A fitted model's guesses for possibly hypothetical materials.

| compound | functional | remark | work of separation [J/m²] |
|---|---|---|---|
| cubic Rb₂Te (111)/rhombohedral Ba₂NF (0001) stack | ML-r2SCAN+rVV10 | this method failed a lab check | 0.4 |
| orthorhombic ZnSb (100)/tetragonal BaHfN₂ (001) stack, fit 2 | ML-r2SCAN+rVV10 | this method failed a lab check | 0.5 |
| I4/mcm Ni2B(101) on Pmmn TaNi3(010) | ML-r2SCAN+rVV10 | this method failed a lab check | 5.1 |
| Fm-3m ZrC(100) on Fm-3m NaBr(110) | ML-r2SCAN+rVV10 | this method failed a lab check | 0.4 |
| TiO₂ (101) [P4₂/mnm]/stannite Ag₂ZnSnS₄ (110) stack | ML-r2SCAN+rVV10 | this method failed a lab check | 0.7 |
| orthorhombic Cs₂Se₃ (010)/cubic HfW₂ (100) stack | ML-r2SCAN+rVV10 | this method failed a lab check | 2.5 |
| I-42d SiO2(100) on Fm-3m LaP(100) | ML-r2SCAN+rVV10 | this method failed a lab check | 1.8 |
| cubic SrTiO₃ (110)/α-SeO₂ (100) stack | ML-r2SCAN+rVV10 | this method failed a lab check | 0.7 |
| Pnma YScO3(110) on Fm-3m Au(111) | ML-r2SCAN+rVV10 | this method failed a lab check | 1.1 |
| cubic LaAlO₃ (110)/orthorhombic BiInO₃ (100) stack | ML-r2SCAN+rVV10 | this method failed a lab check | 2.6 |
| CsCl-type LiTl (111)/hexagonal Ti₅Si₃ (101̄1) stack | ML-r2SCAN+rVV10 | this method failed a lab check | 2.1 |
| hexagonal Co (101̄1)/hexagonal BN (0001) stack | ML-r2SCAN+rVV10 | this method failed a lab check | 0.5 |
| Fm-3m NiO(100) on P-4m2 AlInP2(100) [zincblende (110)], fit 2 | ML-r2SCAN+rVV10 | this method failed a lab check | 0.9 |
| P213 RuSi(110) on F-43m ZrCoBi(110) | ML-r2SCAN+rVV10 | this method failed a lab check | 3.5 |
| marcasite-type CuSe₂ (010)/rhombohedral Pt₂Te₃ (0001) stack | ML-r2SCAN+rVV10 | this method failed a lab check | 0.4 |
| I-42d CuGaSe2(110) on F-43m CdS(110) | ML-r2SCAN+rVV10 | this method failed a lab check | 0.9 |
| cubic RbF (100)/cubic LaMg (100) stack | ML-r2SCAN+rVV10 | this method failed a lab check | 0.7 |
| P63mc ZnO(11-20) on Pm-3m SrTiO3(100) | ML-r2SCAN+rVV10 | this method failed a lab check | 2.2 |
| P63/mmc Ti3Al(0001) on Fd-3m YRh2(111) | ML-r2SCAN+rVV10 | this method failed a lab check | 4.2 |
| β-PbF₂ (110)/orthorhombic BeSiN₂ (010) stack | ML-r2SCAN+rVV10 | this method failed a lab check | 1.6 |
| Fm-3m Ni(111) on P2/c YTaO4(001) | ML-r2SCAN+rVV10 | this method failed a lab check | 1.4 |
| tetragonal BAsO₄ (100)/tetragonal CuInS₂ (110) stack | ML-r2SCAN+rVV10 | this method failed a lab check | 0.4 |
| Pm-3m YMg(111) on R-3m Ba2NF(0001) | ML-r2SCAN+rVV10 | this method failed a lab check | 1.2 |
| tetragonal MnGa (001)/orthorhombic Rb₂PtS₂ (011) stack | ML-r2SCAN+rVV10 | this method failed a lab check | 0.7 |